Estimated by a model fitted to DFT

[ML-predicted HSE06] beta-Ga2O3 (C2/m), complex of Be in place of one Ga atom and a Te_O substitution: binding energy of the -1 complex = 0.76 eV
[surrogate HSE06] zinc-blende SiGe, nearest-neighbor pair of a Na atom at an interstitial site and a Ni atom occupying a Si site, an ordered alloy: defect-pair binding energy for Ni_Si(0) + Na_i(+1) → Ni_Si–Na_i(+1) = 0.25 eV
[ML-predicted HSE06] Hf0.5Zr0.5O2 in hafnia's polar orthorhombic form, with Hf and Zr in alternate (001) planes, nearest-neighbor pair of Sr substituting for Zr and In at a Zr site: pair binding energy at total charge +2 = 0.35 eV
[estimated HSE06] polar orthorhombic HfO2, one Li atom in an interstitial position next to an interstitial Na atom: energy lowering upon pairing, Li_i(-1) + Na_i(-1) → Li_i–Na_i(-2) = 0.45 eV
[ML-predicted HSE06] zinc-blende ZnSe, complex of one C atom in an interstitial position and Cd at a site normally held by Zn at nearest-neighbour separation (remark: shallow levels aren't counted): depth of the +1/0 level below the CBM = 1.71 eV
[ML-predicted r2SCAN] bulk 2H-WS2, interstitially diffusing Ge in the 0 charge state: migration barrier = 0.97 eV
[estimated HSE06] wurtzite AlN, Si on Al's site next to Te on N's site: binding energy (positive if they attract) (Si_Al(+1) + Te_N(+1) → Si_Al–Te_N(+2)) = -0.37 eV
[ML-estimated HSE06] GeO2 (P42/mnm), diffusing C interstitials in the -2 charge state, rutile: migration energy = 1.8 eV